As2S3 in P21/m, (001) surface by ML-r2SCAN+D4 => VBM depth below vacuum 5.66 eV
ilmenite-type CaSnO3 (0001) surface by ML-r2SCAN => VBM depth below vacuum 4.24 eV
orthorhombic In2VAsO8 (100) surface in No. 39 by ML-r2SCAN => VBM depth below vacuum 7.83 eV
In3GaSeS3 in P21/m, (101) surface by ML-r2SCAN+rVV10 => VBM depth below vacuum 5.59 eV